Estimates from a network trained on simulations for real and hypothetical materials.

| Crystal | Theory | Remark | Result |
|---|---|---|---|
| In0.3125Ga0.6875As0.6875Sb0.3125/Ga0.6875Al0.3125Sb grown on GaSb(001) | ML-HSE06 + SOC | this method failed a lab check | VBM of In0.3125Ga0.6875As0.6875Sb0.3125 relative to Al0.3125Ga0.6875Sb 0.0 eV |
| Al0.4375In0.5625P/In0.3125Ga0.6875As0.5P0.5 grown on GaAs(001) | ML-HSE06 + SOC | this method failed a lab check | VBM of In0.5625Al0.4375P relative to In0.3125Ga0.6875As0.5P0.5 -0.5 eV |
| In0.1875Ga0.8125As0.3125Sb0.6875/In0.375Al0.625As0.8125Sb0.1875 grown on InP(001) | ML-HSE06 + SOC | this method failed a lab check | VBM of In0.1875Ga0.8125As0.3125Sb0.6875 relative to In0.375Al0.625As0.8125Sb0.1875 0.7 eV |
| Ga0.125In0.875As/InP0.5625As0.4375 grown on AlAs0.25Sb0.75(001) | ML-HSE06 + SOC | this method failed a lab check | VBM of In0.875Ga0.125As relative to InAs0.4375P0.5625 0.2 eV |
| Ga0.5In0.5P/Ge0.53125Si0.46875 grown on Al0.9375Ga0.0625As(110) | ML-HSE06 + SOC | this method failed a lab check | VBM of In0.5Ga0.5P relative to Si0.46875Ge0.53125 -0.7 eV |
| Cd0.3125Mg0.6875S0.5625Te0.4375/Al0.3125Ga0.6875As0.9375Sb0.0625 grown on CdSe(001) | ML-HSE06 + SOC | this method failed a lab check | VBM of Cd0.3125Mg0.6875S0.5625Te0.4375 relative to Al0.3125Ga0.6875As0.9375Sb0.0625 -1.0 eV |
| In0.125Ga0.875As0.9375P0.0625/In0.25Al0.75As on GaAs(001) | ML-HSE06 + SOC | this method failed a lab check | VBM of In0.125Ga0.875As0.9375P0.0625 relative to In0.25Al0.75As 0.3 eV |
| MgS/InN grown on AlAs0.4375P0.5625(110) | ML-HSE06 + SOC | this method failed a lab check | VBM of MgS relative to InN -2.3 eV |
| In0.75Ga0.25As/Al0.6875Ga0.3125As0.9375P0.0625 on GaAs(001) | ML-HSE06 + SOC | this method failed a lab check | VBM of In0.75Ga0.25As relative to Al0.6875Ga0.3125As0.9375P0.0625 0.7 eV |
| GaSb/CdTe0.75Se0.25 grown on CdSe0.25Te0.75(110) | ML-HSE06 + SOC | this method failed a lab check | VBM of GaSb relative to CdSe0.25Te0.75 0.9 eV |
| Si0.6875Ge0.3125/Si0.25Ge0.75 on Si0.5Ge0.5(001) | ML-HSE06 + SOC | this method failed a lab check | VBM of Si0.6875Ge0.3125 relative to Si0.25Ge0.75 -0.4 eV |
| In0.4375Ga0.5625As0.9375Sb0.0625/GaSb0.625As0.375 grown on InAs(001) | ML-HSE06 + SOC | this method failed a lab check | VBM of In0.4375Ga0.5625As0.9375Sb0.0625 relative to GaAs0.375Sb0.625 -0.3 eV |
| CdTe/Cd0.6875Mg0.3125Se0.1875Te0.8125 grown on MgTe(110) | ML-HSE06 + SOC | this method failed a lab check | VBM of CdTe relative to Cd0.6875Mg0.3125Se0.1875Te0.8125 0.3 eV |
| GaSb0.875As0.125/In0.875Al0.125As0.3125P0.6875 grown on GaAs(001) | ML-HSE06 + SOC | this method failed a lab check | VBM of GaAs0.125Sb0.875 relative to In0.875Al0.125As0.3125P0.6875 1.2 eV |
| Ga0.625Al0.375As/InP grown on GaAs(001) | ML-HSE06 + SOC | this method failed a lab check | VBM of Al0.375Ga0.625As relative to InP 0.1 eV |
| Ga0.4375In0.5625As/Al0.3125In0.6875As grown on InAs(001) | ML-HSE06 + SOC | this method failed a lab check | VBM of In0.5625Ga0.4375As relative to In0.6875Al0.3125As 0.2 eV |
| Ga0.1875In0.8125As/In0.25Al0.75As0.875Sb0.125 grown on InP(001) | ML-HSE06 + SOC | this method failed a lab check | VBM of In0.8125Ga0.1875As relative to In0.25Al0.75As0.875Sb0.125 0.3 eV |
| Ge0.1875Si0.8125/Ge grown on GaP0.375Sb0.625(001) | ML-HSE06 + SOC | this method failed a lab check | VBM of Si0.8125Ge0.1875 relative to Ge -0.4 eV |
| Si0.6875Ge0.3125/ZnSe on Si0.75Ge0.25(001) | ML-HSE06 + SOC | this method failed a lab check | VBM of Si0.6875Ge0.3125 relative to ZnSe 0.8 eV |
| MgTe0.25S0.75/InP grown on InAs(001) | ML-HSE06 + SOC | this method failed a lab check | VBM of MgS0.75Te0.25 relative to InP -0.8 eV |
| Hg0.375Mg0.625S0.8125Te0.1875/InP grown on GaAs0.25Sb0.75(001) | ML-HSE06 + SOC | this method failed a lab check | VBM of Hg0.375Mg0.625S0.8125Te0.1875 relative to InP -0.5 eV |
| InP0.5625Sb0.4375/In0.125Al0.875As0.4375Sb0.5625 on In0.125Al0.875Sb(001) | ML-HSE06 + SOC | this method failed a lab check | VBM of InP0.5625Sb0.4375 relative to In0.125Al0.875As0.4375Sb0.5625 0.1 eV |
| Cd0.6875Zn0.3125Se/ZnTe0.8125Se0.1875 grown on InP(110) | ML-HSE06 + SOC | this method failed a lab check | VBM of Zn0.3125Cd0.6875Se relative to ZnSe0.1875Te0.8125 -0.8 eV |
| In0.375Ga0.625As/In0.5625Al0.4375As on GaAs(001) | ML-HSE06 + SOC | this method failed a lab check | VBM of In0.375Ga0.625As relative to In0.5625Al0.4375As 0.2 eV |